Machine-learning estimates, not calculations

[ML-predicted r2SCAN+rVV10] P42/mnm CoGa3(001) on Fm-3m SnF3(100) (remark: this method failed a lab check: work of separation): work of separation = 1 J/m²
[ML-predicted r2SCAN+rVV10] Pt(110) [Fm-3m]/ZrAl3(101) [I4/mmm] stack: work of separation = 5.7 J/m²
[ML-predicted r2SCAN+rVV10] P63/mmc CuS(0001) on Pnma Ca3SiO(100) (remark: this method failed a lab check: work of separation): work of separation = 2 J/m²
[ML-predicted r2SCAN+rVV10] ZrW2(111) [Fd-3m]/SrMg2Bi2(0001) [P-3m1] stack (remark: this method failed a lab check: work of separation): work of separation = 2.7 J/m²
[ML-predicted r2SCAN+rVV10] P63/mmc Ti2AlN(10-10) on Pm-3m TmAu(110): work of separation = 1.9 J/m²
[ML-predicted r2SCAN+rVV10] Co(0001) on LaInO3(100) (orthorhombic perovskite structure) (remark: this method failed a lab check: a work of adhesion's change between two substrates): work of separation = 1.9 J/m²
[ML-predicted r2SCAN+rVV10] Ru(0001) on Ti-ended Ti2SnC(0001) (remark: this method has passed no lab check, and failed one on pairs that react): work of separation = 5.6 J/m²
[ML-predicted r2SCAN+rVV10] Hf(10-10) [P63/mmc]/RbTmS2(10-14) [R-3m] stack (remark: this method failed a lab check: work of separation): work of separation = 1.6 J/m²
[ML-predicted r2SCAN+rVV10] MoSi2(001) [I4/mmm]/TiSe(10-10) [P63/mmc] stack: work of separation = 1.4 J/m²
[ML-predicted r2SCAN+rVV10] IrGe(101) [Pnma]/NbGa3(101) [I4/mmm] stack: work of separation = 3 J/m²
[ML-predicted r2SCAN+rVV10] MgAg(100) [Pm-3m]/BAs(100) [F-43m] stack (remark: this method failed a lab check: work of separation): work of separation = 2 J/m²
[ML-predicted r2SCAN+rVV10] I4/mcm Ni2B(110) on P3121 BiPO4(0001) (remark: this method failed a lab check: work of separation): work of separation = 1.6 J/m²